ML estimates for possibly hypothetical materials

[ML-r2SCAN+rVV10 with HSE06 band edges] palmierite-type strontium orthovanadate (0001)/silica(101) (P4₁2₁2) heterointerface: valence band offset ΔEv (positive if lower in SiO₂) = 1.79 eV